| Compound | Symmetry | Functional | SOC-induced conduction-band spin splitting [meV] |
|---|---|---|---|
| Zn20H36Sn2 | P-1 | ML-r2SCAN + SOC | 0.0 |